- Y₂CaTe₄ in R3̄m, No. 166: ML-r²SCAN+rVV10 bulk modulus B 28.5 GPa
- K3In2Br9 in P-1, (110) surface, from the bulk band edges: ML-r²SCAN+rVV10 ionization energy 6.80 eV
- NiPdAs₂ in P3̄m1, No. 164: ML-DFT-r2SCAN predicted bandgap 0.00 eV
- MgZn₃S₄ in R3̄, No. 148: ML-DFT-r2SCAN high-frequency dielectric constant ε∞ (r2SCAN) 4.90
- Hf₃(AsN₄)₄(N₂)₂ in P1̄, No. 2, (010)-oriented surface, from the bulk band edges: ML-DFT-r2SCAN ionization energy 6.53 eV
- Li2TeO4 in C2/c, (001) surface, from the bulk band edges: ML-DFT-HSE06 ionization energy 8.32 eV
- non-crystalline Fe₅₉Co₁₃B₂₃C₅ (at.%): ML-DFT-r2SCAN (remark: a learned potential made the glass; the modulus is about 15% above a fully relaxed glass's) Young's modulus 193 GPa
- CsSnSb in P6₃mc, No. 186, for T = 300 K: ML-r²SCAN+rVV10 lattice thermal conductivity κl in the absence of isotopic disorder 1.82 W/(m·K)
- huntite-type neodymium gallium borate: ML-DFT-r2SCAN directionally averaged lattice thermal conductivity κl at 300 K for a monoisotopic composition (Peierls–Boltzmann equation, r2SCAN) 5.1 W/(m·K)
- La contact to c-BN (110): ML-r²SCAN with HSE06 band edges (remark: this method failed a lab check) n-SBH 2.59 eV
- RhPtAu2 in P4/mmm: ML-DFT-r2SCAN ΔEf 0.09 eV/atom
- InGaN (31.25% In)/AlGaN (31.25% Al) heterostructure (substrate: Al₀.₅Ga₀.₅N(101̄0)): ML-HSE06+SOC (remark: this method failed a lab check) conduction band discontinuity ΔEc (positive if higher in Al₀.₃₁₂₅Ga₀.₆₈₇₅N) 1.13 eV
- non-crystalline Cu₇₃In₂₇ (at.%): ML-DFT-r2SCAN (remark: a learned potential made the glass; the modulus is about 15% above a fully relaxed glass's) Young's modulus 72 GPa
- Bi₃O₂S₂I in I4mm, No. 107: ML-DFT-r2SCAN static relative permittivity 91
- Ti₅Si₃ contact to diamond (111): ML-r²SCAN with HSE06 band edges (remark: this method failed a lab check) n-SBH 4.04 eV
- TlNdSe₂ in R3̄m, No. 166, (0001)-oriented surface, from the bulk band edges: ML-DFT-HSE06 (remark: 4f levels left out) ionization energy 3.99 eV
- NaCl-type LiH (100)/rhombohedral CaPdF₆ (101̄1) heterostructure, fit 2: ML-r²SCAN+rVV10 with HSE06 band edges valence band discontinuity ΔEv (positive if higher in LiH) 3.01 eV
- Zr (0001)–MgF₂ (101) (rutile type) interface: ML-r²SCAN+rVV10 (remark: this method failed a lab check) interface separation energy 1.07 J/m2
- SiGe (37.5% Ge)/SiGe (40.625% Ge) heterostructure (substrate: Si₀.₂₅Ge₀.₇₅(110)): ML-HSE06+SOC (remark: this method failed a lab check) valence band discontinuity ΔEv (positive if higher in Si₀.₆₂₅Ge₀.₃₇₅) -0.01 eV
- Bi₃Al₅O₁₂ in Ia3̄d, No. 230, calcium-for-bismuth substitution, growth conditions most conducive to defect formation: ML-r²SCAN with HSE06 band edges (remark: further charges may be stable) formation energy with the Fermi level at midgap -0.57 eV
- Tl9LaTe6 in I4/m: ML-r²SCAN+rVV10 bulk modulus B 28.6 GPa
- Pm-3m RbHgF3(100) on Ama2 Sr2SnS4(100), fit 2: ML-r²SCAN+rVV10 (remark: this method failed a lab check) work of separation per unit area 1.36 J/m2
- Y8Sc7CrO24 in P-1, (201) surface: ML-DFT-r2SCAN ionization energy 4.97 eV
- Na₃Y₃TeS₈ in R3̄m, No. 166, (011̄2)-oriented surface: ML-DFT-r2SCAN surface energy γ 0.43 J/m2